Estimates, from a fitted model

# ML-estimated band gap [electron volts]; ML-estimated volume per atom [Å^3]; ML-estimated ion-clamped dielectric constant; ML-estimated thermal conductivity [W/(m K)]
InAg$_3$Se$_3$ is 1.0 23.8 8.6 0.300
Pb$_{0.74}$Sr$_{0.26}$S is 1.4 26.4 10.7 0.98
Na2NdCl3O10 is 7.1 14.59 2.53 1.39
In0.27Ga0.73N is 2.4 12.44 5.4 32.9
NaInGe3Te8 is 0.9 32.5 10.1 0.52
AgGaSnTe4 is 0.8 31.7 10.4 1.02
BaAgInSe$_3$ (No. 62) is 1.8 27.6 6.7 0.53
TiNi$_{0.85}$Co$_{0.15}$W$_{0.028}$O$_3$ is 2.3 10.15 5.2 3.76
Si1.5Ge0.5N2O is 5.5 12.23 3.31 19.8
CsZr$_{0.3}$Ge$_{0.7}$CuSe$_3$ is 1.3 28.1 6.3 0.487
Cs$_2$Sn(AsO$_3$)$_2$ is 3.7 18.58 3.27 1.44
BaHgSiS4 is 3.4 25.6 5.1 0.68
SnTe$_{0.7}$Se$_{0.3}$ is 0.22 30.4 41.5 1.56
Cd$_{1.13}$Zn$_{1.87}$P$_2$ is 1.1 19.18 13.1 2.12
ordered In$_2$Se$_{1.5}$S$_{1.5}$ (No. 26) is 1.9 26.1 6.4 1.25
Tb$_3$Mn$_2$Sb$_3$O$_{14}$ (No. 166) is 2.7 12.49 3.98 3.30
Bi$_2$MgS$_4$ (No. 166) is 1.2 24.5 9.6 1.08
GeS0.19Se0.81 (Pnma) is 1.3 22.4 13.3 1.44
Cs$_3$BiSe$_3$ is 1.9 41.4 4.48 0.446
Ag0.9Na0.1H8C3S3N5 is 3.4 12.43 3.25 1.27
Ba$_4$Sb$_3$S$_8$Cl$_{0.97}$F$_{0.03}$ is 2.1 28.6 5.8 0.71
LiGa(BrO$_3$)$_4$ is 5.0 14.43 3.38 1.46
Hf$_2$FeMnO$_6$ is 2.4 11.72 4.29 2.95
La3Cu4AgS10 is 1.3 20.2 8.1 0.93